ML estimates for materials that may not exist (not simulated directly).

[ML-r²SCAN] amorphous Y38Sr33Si29 oxide (remark: a learned potential made the glass): form. energy = -3.40 eV per atom
[ML-PBEsol] tetragonal thorium titanium nitride (ThTi6N2) in I4/mmm: bulk elastic modulus = 146 GPa
[ML-r2SCANh] monoclinic calcium manganese beryllium phosphide (CaMnBeP2) in P21/m: low-frequency dielectric constant = 15.4
[ML-DD-RSH-CAM] monoclinic hafnium rhodium iridium arsenide (Hf2RhIrAs2) in Pm, B on the As site (B_As) (remark: further charges may be stable): (-/0) charge transition level above the VBM = 0.08 eV
[ML-r²SCAN] Rh3Al in Fm-3m, (111) surface: O adsorption energy (r2SCAN) = 0.00 eV
[ML-r2SCAN+rVV10 with HSE06 band edges] ScAl3(100)/CuAlSe2(103) stack (remark: this method failed a lab check): electron injection barrier = 1.11 eV
[ML-r²SCAN] Ba13Nb16O48 in P-6m2, neutral O vacancy, O-rich: formation energy E_f = 5.86 eV
[ML-r²SCAN] Al3Ga3Si4As6 in Pnma: r2SCAN electronic dielectric constant = 11.4